Machine-learning estimates, not calculations

Calculations on a cubic Cs (110)/rhombohedral Ca₂PI (0001) junction with ML-r2SCAN+rVV10 (remark: this method failed a lab check: work of separation) yield a work of separation per unit area of 0.3 J m⁻².